{"formula": "1L SnSe2/PtTe", "xc": "ML-r2SCAN+rVV10", "unrelaxed work of separation [J/m²]": 0.3}
{"formula": "1L PdSe2/Sb(0001)", "xc": "ML-r2SCAN+rVV10", "unrelaxed work of separation [J/m²]": 0.3}
{"formula": "monolayer α-In2Se3 (octahedral In down) on Rh(110)", "xc": "ML-r2SCAN+rVV10", "unrelaxed work of separation [J/m²]": 2.7}
{"formula": "monolayer SnSe on Co(10-10)", "xc": "ML-r2SCAN+rVV10", "unrelaxed work of separation [J/m²]": 2.6}
{"formula": "1L InSe/Ni(100)", "xc": "ML-r2SCAN+rVV10", "unrelaxed work of separation [J/m²]": 1.9}
{"formula": "1L BiOI/NiSi2(111)", "xc": "ML-r2SCAN+rVV10", "unrelaxed work of separation [J/m²]": 0.3}
{"formula": "1L InSe/IrTe2", "xc": "ML-r2SCAN+rVV10", "unrelaxed work of separation [J/m²]": 0.3}
{"formula": "monolayer GaSe on Ir(110)", "xc": "ML-r2SCAN+rVV10", "unrelaxed work of separation [J/m²]": 1.3}
{"formula": "1L MoSSe (S side down)/graphite", "xc": "ML-r2SCAN+rVV10", "unrelaxed work of separation [J/m²]": 0.3}
{"formula": "1L SnO/Pd(110)", "xc": "ML-r2SCAN+rVV10", "unrelaxed work of separation [J/m²]": 2.6}
{"formula": "1L SnO/HfTe2", "xc": "ML-r2SCAN+rVV10", "unrelaxed work of separation [J/m²]": 0.2}
{"formula": "1L WS2/Nb2CS2", "xc": "ML-r2SCAN+rVV10", "unrelaxed work of separation [J/m²]": 0.3}
{"formula": "1L α-In2Se3 (tetrahedral In down)/HfN(100)", "xc": "ML-r2SCAN+rVV10", "unrelaxed work of separation [J/m²]": 2.1}
{"formula": "1L phosphorene/AuIn2(111)", "xc": "ML-r2SCAN+rVV10", "unrelaxed work of separation [J/m²]": 0.6}
{"formula": "1L SnS/graphite", "xc": "ML-r2SCAN+rVV10", "unrelaxed work of separation [J/m²]": 0.3}
{"formula": "1L WSi2N4/Pb(100)", "xc": "ML-r2SCAN+rVV10", "unrelaxed work of separation [J/m²]": 0.3}
{"formula": "1L GaSe/Rh(100)", "xc": "ML-r2SCAN+rVV10", "unrelaxed work of separation [J/m²]": 1.3}
{"formula": "1L InSe/TiTe2", "xc": "ML-r2SCAN+rVV10", "unrelaxed work of separation [J/m²]": 0.3}
{"formula": "monolayer SnSe2 on Td-MoTe2", "xc": "ML-r2SCAN+rVV10", "unrelaxed work of separation [J/m²]": 0.3}
{"formula": "1L ZrNCl/NbS2", "xc": "ML-r2SCAN+rVV10", "unrelaxed work of separation [J/m²]": 0.2}
{"formula": "1L PtTe2/Au(100)", "xc": "ML-r2SCAN+rVV10", "unrelaxed work of separation [J/m²]": 1.1}
{"formula": "monolayer MoSe2 on TiS2", "xc": "ML-r2SCAN+rVV10", "unrelaxed work of separation [J/m²]": 0.3}
{"formula": "1L BiOCl/CoSi2(111)", "xc": "ML-r2SCAN+rVV10", "unrelaxed work of separation [J/m²]": 0.3}
{"formula": "1L BiOI/Ag(111)", "xc": "ML-r2SCAN+rVV10", "unrelaxed work of separation [J/m²]": 0.5}
{"formula": "1L PtS2/RhTe2", "xc": "ML-r2SCAN+rVV10", "unrelaxed work of separation [J/m²]": 0.3}
{"formula": "monolayer MoSi2N4 on Pt3Sn(111)", "xc": "ML-r2SCAN+rVV10", "unrelaxed work of separation [J/m²]": 0.5}
{"formula": "1L WSSe (S side down)/Ca2N", "xc": "ML-r2SCAN+rVV10", "unrelaxed work of separation [J/m²]": 1.7}
{"formula": "1L h-BN/Tl(0001)", "xc": "ML-r2SCAN+rVV10", "unrelaxed work of separation [J/m²]": 0.3}
{"formula": "1L BiOCl/Cd(0001)", "xc": "ML-r2SCAN+rVV10", "unrelaxed work of separation [J/m²]": 0.3}
{"formula": "1L ZrS3/TaN(100)", "xc": "ML-r2SCAN+rVV10", "unrelaxed work of separation [J/m²]": 3.9}
{"formula": "1L MoSi2N4/Al(100)", "xc": "ML-r2SCAN+rVV10", "unrelaxed work of separation [J/m²]": 0.3}
{"formula": "1L PtTe2/NiSi2(111)", "xc": "ML-r2SCAN+rVV10", "unrelaxed work of separation [J/m²]": 0.8}